| compound | space group | method | refractive index at long wavelengths |
|---|---|---|---|
| rhombohedral As6 O24 Sb2 Ti3 | R3 | ML-r²SCAN shifted to the HSE06 gap | 1.91 |
| Sr4Al6O12Se | I-43m | ML-r²SCAN+rVV10 shifted to the HSE06 gap | 1.66 |
| trigonal ordered PbI$_{1.75}$Br$_{0.25}$ | P3m1 | ML-r²SCAN+rVV10 shifted to the HSE06 gap | 2.43 |
| triclinic Br1 Ga1 I3 Li1 | P1 | ML-r²SCAN shifted to the HSE06 gap + spin-orbit coupling | 1.96 |